Estimates, from a fitted model

Columns: ML-estimated low-frequency dielectric constant; ML-estimated bulk modulus K [gigapascals]; ML-estimated highest zone-centre phonon frequency [cm⁻¹]; ML-estimated room-temperature thermal conductivity [W/(cm K)]
Dy3Mg2Sb3O14 is 15.4 167 810 0.0250
ZnCsEuNbO5 is 18.8 81 783 0.0172
NaGeBO4 is 6.3 74 1062 0.065
Mg0.93Mn0.07O is 10.9 165 516 0.130
EuZrTaO6 is 27.1 156 830 0.0390
orthorhombic LiCa0.81Ni0.19PO4 [#62] is 8.1 82 1168 0.0297
NdTi0.25Zr0.75TaO6 is 33.9 147 847 0.0198
YbDyO3 is 20.0 156 622 0.0357
AlBePO is 10.1 131 726 0.220
Pb0.3Mn0.7O is 27.7 92 459 0.0244
HfI0.08Br0.92O0.43 is 10.5 46.3 541 0.0174
EuLi2V2O7 is 11.2 77 909 0.0269
tetragonal Sn0.97Hf0.03O2 [#136] is 12.8 211 789 0.69
SrSn(SiS3)3 is 10.0 34.7 582 0.0083
RePI8O is 7.1 9.9 636 0.0065
Sc3BiO6 is 23.9 146 724 0.0253
Pr3P0.05Sb0.95O7 is 22.9 141 761 0.0148
InS0.0495Te0.9405 is 28.4 30.6 162 0.0075
Sc2Ni9Rh2W3O24 is 14.9 189 807 0.0335
BaGe2PbO6 [P4mm] is 18.5 71 859 0.0157
tetragonal Li2CaV4O12 [#125] is 8.8 50 994 0.0222
NaSrVO4 is 10.0 63 880 0.0251
Sr3GdTa3O12 [R-3m] is 28.4 136 856 0.0143
Mg2BrN is 12.7 78 497 0.0470